A fitted model's guesses for materials that may not exist (not simulated directly):

[ML-r²SCAN+rVV10] CrSiO₃ (R3̄): m_e* = 4.7 m0
[ML-r2SCAN meta-GGA] LiPSeS₂ (C2/m): m_e* = 0.91 m0
[ML-r²SCAN+rVV10] Na3Cu3P2 (Immm): m_e* = 0.29 m0
[ML-r²SCAN+rVV10] Cs₂BaSn₂Se₄ (C2/m): m_e* = 0.42 m0
[ML-r²SCAN+rVV10] PuAl₂AgSe₃I₅ (Cc): m_e* = 17.2 m0
[ML-r2SCAN meta-GGA] CdSbO₂Br (Cmcm): m_e* = 0.46 m0
[ML-r²SCAN+rVV10, without spin-orbit coupling, over all directions] C₁₀H₁₂S₄ (P1̄): m_e* = 3.0 m0
[ML-r²SCAN+rVV10] Ca₂AlIn₄Sb₃P₂ (P1̄): m_e* = 0.28 m0
[ML-r²SCAN+U] Cs₃CoO₃ (P1̄): m_e* = 9.2 m0
[ML-r²SCAN+U] Ni(ClO₃)₂ (P2₁): m_e* = 16.5 m0
[ML-r²SCAN+rVV10] Pb₂As₂S₅ (Pnma): m_e* = 0.57 m0
[ML-r²SCAN+U] Rb3Fe2O4 (Fdd2): m_e* = 0.70 m0
[ML-r²SCAN+rVV10] CsNbS₄ (C2/c): m_e* = 1.44 m0
[ML-r2SCAN meta-GGA] Rb₂NaMg₂H₇ (I4/mmm): m_e* = 0.55 m0
[ML-r²SCAN+rVV10] C₁₂H₂₀F₂GeAs₂O₂ (C2/c): m_e* = 3.6 m0
[ML-r2SCAN meta-GGA] Ca₂WTeO₈ (P2/c): m_e* = 2.16 m0